Estimated by a model fitted to DFT

When a complex of substitutional Fe on the Hf site and the N_O substitutional defect at nearest-neighbour separation in monoclinic HfO2 is calculated with ML-estimated HSE06, the binding energy of the +1 complex is 1.47 eV.
We ran ML-HSE06 on a nearest-neighbor pair of an extra, interstitial Fe atom and an As_Si substitution in diamond cubic Si and found that its binding energy with the Fermi level at the conduction band's bottom is 0.09 eV.
When a single Si vacancy directly beside one Ni atom in an interstitial position in 4H-SiC is calculated with estimated HSE06 (remark: shallow levels aren't counted), the transition level above valence band (+1/0) is 0.54 eV.
When the Ga_O-Ge_Al pair in α-Al2O3 is calculated with ML-HSE06, the energy lowering upon pairing, Ga_O(-2) + Ge_Al(-1) → Ga_O–Ge_Al(-3) is 0.68 eV.
When the Cl_N-Zn_Ga complex in hexagonal GaN is calculated with surrogate HSE06, the binding energy (positive if they attract) (Cl_N(+2) + Zn_Ga(-1) → Cl_N–Zn_Ga(+1)) is 1.54 eV.
When the Li interstitial and a single Mo atom replacing Ga side by side in β-Ga2O3 is calculated with estimated HSE06, the pair binding energy (Mo_Ga(+1) + Li_i(+1) → Mo_Ga–Li_i(+2)) is -0.35 eV.
We ran estimated HSE06 on vacancy-assisted Cl on As sites (with V_As) in charge state -1 in GaAs (F-43m) (zinc-blende) and found that its long-range migration barrier is 2.71 eV.
We ran surrogate HSE06 on Cr atom at an interstitial site with charge 0 in Hf0.5Zr0.5O2 in hafnia's polar orthorhombic form, with Hf and Zr in alternate (001) planes and found that its diffusion barrier is 1.89 eV.
We ran ML-predicted HSE06 on the Fe_B-Hf_B pair in bulk hexagonal BN (remark: shallow levels aren't counted) and found that its ε(0/-1) referenced to the valence band edge is 4.59 eV.
When a complex of C on the O site and a K_Si substitution in α-quartz SiO2 is calculated with ML-HSE06, the pair binding energy at total charge -3 is 0.6 eV.